Zn2Ge2As3P [C2], Li on Zn's site by ML-r2SCAN with HSE06 band edges (remark: further charges may be stable) → (0/-) CTL above the VBM 0.02 eV
monoclinic C6I3F2OTl [P21/c], N_{O} by ML-HSE06 (remark: further charges may be stable) → (0/-) CTL above the VBM 1.39 eV
Zn3Ag5Sb3Se10S3 [Imm2], Sb on S's site by ML-r2SCAN with HSE06 band edges (remark: further charges may be stable) → (0/-) CTL above the VBM 0.53 eV
cubic In7AlP8 [F-43m], Si_{In} by ML-HSE06 (remark: further charges may be stable) → (0/-) CTL above the VBM 1.94 eV
monoclinic V2CrO8 [Cm], vanadium-on-Cr antisite defect by ML-DD-RSH-CAM (remark: further charges may be stable) → (0/-) CTL above the VBM 2.10 eV
monoclinic K2Y2NpS6 [C2/m], v_{K} by ML-r2SCAN+rVV10 with HSE06 band edges (remark: further charges may be stable) → (0/-) CTL above the VBM 0.74 eV
cubic CeFe4P12 [Im-3], Si_{P} by ML-r2SCAN with HSE06 band edges (remark: further charges may be stable) → (0/-) CTL above the VBM 0.05 eV
KSiTe2 [Fmm2], Br on Te's site by ML-r2SCAN+rVV10 with HSE06 band edges (remark: further charges may be stable) → (0/-) CTL above the VBM 1.55 eV